a-Fe65La26Co9 (at.%) | ML-r2SCAN (remark: a learned potential made the glass) | average coordination number Z 11.6
Y5ZnAu4 in P4/mmm, tetragonal | ML-r2SCAN | resistivity–mean free path product along the best axis 13.1 ×10⁻¹⁶ Ω m²